ML estimates for real and hypothetical materials (not first-principles results)

W (110)/Sn-terminated SrSnO3 (010) (orthorhombic perovskite type) interface / ML-r²SCAN+rVV10 (remark: this method failed a lab check) / work of interfacial separation per unit area 3.1 J m⁻²